Output of a DFT surrogate for possibly hypothetical materials.

Compound; Symmetry; System; Functional; Remark; Result
Zn0.9375Cd0.0625Te/InAs on GaSb(110); -; -; ML-HSE06+SOC; this method failed a lab check; conduction band offset (InAs relative to Zn0.9375Cd0.0625Te) -1.55 eV
triclinic ZnGa2Se2S2; #1; selenium-site vacancy (V_Se); ML-DD-RSH-CAM; further charges may be stable; ε(0/-) − Ev 2.69 eV
amorphous Ge41Si33Al26 oxide; -; -; ML-r²SCAN with HSE06's shift; "a learned potential made the glass; this method failed a lab check"; estimated optical band gap Eg from the Tauc plot 5.08 eV
tetragonal Ba3VO5; #130; -; ML-r²SCAN+U; -; estimated band gap 1.01 eV
a-Si0.73Al0.27O1.24N0.41; -; -; ML-r²SCAN+rVV10; a learned potential made the glass; Young's modulus E 123 GPa
ScPO2(SeO3)2; P21/c; interstitial O, in the growth that favours it most; ML-r²SCAN with HSE06 band edges; further charges may be stable; ΔHf (EF = E_VBM + Eg/2) 1.86 eV
rhombohedral gallium monosulfide; #160; gallium–sulfur anti-site defect pair, charge: 0; ML-r²SCAN+rVV10; -; formation energy of a pair of neighbouring anti-site defects 4.66 eV
amorphous In13Ag9Te78; -; -; ML-r²SCAN+rVV10; a learned potential made the glass; Young's modulus E 25.4 GPa
cubic Nb3Sn(100)/orthorhombic ZrPtGe(001) stack; -; -; ML-r²SCAN+rVV10; this method failed a lab check; work of separation W_sep 3.87 J/m2
triclinic Be3ZnGa5SbAs4Se4; #2; (110) surface; ML-r²SCAN+rVV10; -; surface energy 0.70 J/m2
rhombohedral NiS2O6; #146; -; ML-r²SCAN+U; -; shear modulus 18.6 GPa
tetragonal HgCaSe2; #122; -; ML-r2SCAN; -; total (electronic + ionic) dielectric constant 12.4
hexagonal elemental phosphorus; #194; dilute solid solution of silicon; ML-r²SCAN+rVV10; -; heat of solution with respect to the pure elemental solute 0.55 eV
orthorhombic SrPt2As4; #71; -; ML-r2SCAN; -; plasma frequency ωp 3.33 eV
a-Ga2O3–SnO2–In2O3 (27.6 mol% Ga2O3, 50.7 mol% SnO2, 21.6 mol% In2O3); -; -; ML-r²SCAN+rVV10; a learned potential made the glass; formation energy relative to the pure elements -1.84 eV atom⁻¹
RuAl(110)–ZnO(10−10) (wurtzite type) interface; -; -; ML-r²SCAN+rVV10; this method failed a lab check; work of separation W_sep 1.92 J/m2